Machine-learning estimates, not calculations

NiAs(10-10) (P6_3/mmc)/TmAu(110) (Pm-3m) by ML-predicted r2SCAN+rVV10 → work of separation 2.64 J/m²
TiRu(111) (Pm-3m)/Ag3AsS4(010) (Pmn2_1) by ML-predicted r2SCAN+rVV10 (remark: this method failed a lab check: work of separation) → work of separation 2.97 J/m²
Nb2AlC(0001) (P6_3/mmc)/CuS(0001) (P6_3/mmc) by ML-predicted r2SCAN+rVV10 → work of separation 4.83 J/m²
Pd(001)/HfO2(100) (polar orthorhombic hafnia structure) by ML-predicted r2SCAN+rVV10 (remark: this method failed a lab check: a work of adhesion's change between two substrates) → work of separation 1.36 J/m²
AuSn(0001) (P6_3/mmc)/TiRe(110) (Pm-3m) by ML-predicted r2SCAN+rVV10 → work of separation 3.37 J/m²
TiGa3(112) (I4/mmm)/CaZnF4(001) (I4_1/a) by ML-predicted r2SCAN+rVV10 (remark: this method failed a lab check: work of separation) → work of separation 0.88 J/m²
RbLaSe2(10-14) (R-3m)/PbSe(110) (Fm-3m) by ML-predicted r2SCAN+rVV10 → work of separation 0.53 J/m²
CuInS2(101) (I-42d)/CuGaS2(103) (I-42d) by ML-predicted r2SCAN+rVV10 → work of separation 1.06 J/m²
Sn(101) (I4_1/amd)/Nb3Si2(100) (P4/mbm) by ML-predicted r2SCAN+rVV10 → work of separation 2.66 J/m²
Au(111) (Fm-3m)/LaB6(111) (Pm-3m) by ML-predicted r2SCAN+rVV10 → work of separation 1.86 J/m²
TiTc(110) (Pm-3m)/AuSn(0001) (P6_3/mmc) by ML-predicted r2SCAN+rVV10 → work of separation 3.12 J/m²
Zn(0001) (P6_3/mmc)/Ta3Al2C(100) (P4_132) by ML-predicted r2SCAN+rVV10 → work of separation 2.95 J/m²
Nb3Pt(111) (Pm-3n)/La(100) (Fm-3m) by ML-predicted r2SCAN+rVV10 → work of separation 3.22 J/m²
TmIn3(110) (Pm-3m)/CuAlSe2(110) (I-42d) by ML-predicted r2SCAN+rVV10 (remark: this method failed a lab check: work of separation) → work of separation 1.16 J/m²
I4/mmm In(110) on I4/mmm Bi2O2Se(103) by ML-predicted r2SCAN+rVV10 (remark: this method failed a lab check: work of separation) → work of separation 0.65 J/m²
P4/nmm ThOS(001) on P4/nmm BaHBr(001) by ML-predicted r2SCAN+rVV10 → work of separation 0.29 J/m²
NbIr3(110) (Pm-3m)/Ni3P(110) (I-4) by ML-predicted r2SCAN+rVV10 → work of separation 3.85 J/m²
Ca2Nb2O7(110) (Fd-3m)/InNbO4(110) (P2/c) by ML-predicted r2SCAN+rVV10 → work of separation 1.23 J/m²
ScPdSb(110) (F-43m)/GaN(11-20) (P6_3mc) by ML-predicted r2SCAN+rVV10 → work of separation 1.85 J/m²
TiSi2(010) (Fddd)/MoSi2(101) (I4/mmm) by ML-predicted r2SCAN+rVV10 → work of separation 2.9 J/m²
Co(0001)/Al-terminated Ti3AlC2(0001) (312 MAX structure) by ML-predicted r2SCAN+rVV10 (remark: this method has passed no lab check, and failed one on pairs that react) → work of separation 3.82 J/m²
P4/mmm MnPt(001) on Pm-3m Ti3AlC(100) by ML-predicted r2SCAN+rVV10 → work of separation 4.34 J/m²
Nb2Se3(10-1) (P2_1/m)/Ge4As2Te7(0001) (R-3m) by ML-predicted r2SCAN+rVV10 (remark: this method failed a lab check: work of separation) → work of separation 0.34 J/m²
BaZrO3(110) (Pm-3m)/ZnTiO3(10-14) (R-3) by ML-predicted r2SCAN+rVV10 → work of separation 1.41 J/m²